Estimates from a network trained on simulations (not simulated directly).

According to ML-DFT (r2SCAN), Si and V on each other's sites in V₅Nb₅Si₆ (Pm) (charge: 0) has an energy required to interchange two atoms on nearby lattice sites of 2.35 eV.

According to ML-DFT (r2SCAN), Au₁₀Pd₆Cu₂Fe₃Ga₃Mg₃ (P2₁/m) has a predicted band gap of 0.00 eV.

According to ML-DFT (r2SCAN), a (111) slab of CuO (P2/c) has a surface energy σ of 1.08 J m-2.

At the ML-DFT (r2SCAN) level, amorphous Y₀.₆₄Zr₀.₂₄Si₀.₁₂O₁.₆₈ (remark: a learned potential made the glass) shows a static relative permittivity of 18.1.

At the ML-DFT (r2SCAN) level, Au-doped Cu at 700 K shows a Gibbs free energy of grain boundary segregation of -0.32 eV.

According to ML-HSE06+SOC, the interface of Ge₁₋ₓSnₓ (x = 0.0625) with Si on a (001) Si₀.₃₇₅Ge₀.₆₂₅ substrate (remark: this method failed a lab check) has an E_c(Si) - E_c(Ge₀.₉₃₇₅Sn₀.₀₆₂₅) of -0.67 eV.

At the ML-hybrid DFT (HSE06) level, Al₂Y₂Si (C2/c) shows a predicted band gap of 0.00 eV.

According to ML-r2SCAN+rVV10 with HSE06 band edges, F-43m ZnS(100) on Pnma LaInO3(110) has an E_v(ZnS) - E_v(LaInO₃) of 1.33 eV.

According to ML-DFT (r2SCAN), CaB2S4 (P21/c) (remark: without LO-TO splitting) has a highest-frequency Γ mode without LO–TO splitting of 779 cm⁻¹.

According to ML-DFT (r2SCAN), the (20-1) surface of Bi4CuS7 (C2/m) (from the bulk band edges) has an ionization energy of 5.41 eV.

At the ML-r2SCAN with HSE06 band edges level, α-FeSi₂ on a GaN(10-10) substrate (remark: this method failed a lab check) shows an n-type SBH of 0.68 eV.

According to ML-hybrid DFT (HSE06), amorphous As90Sr10 oxide (remark: a learned potential made the glass) has a predicted band gap including tail states of 4.23 eV.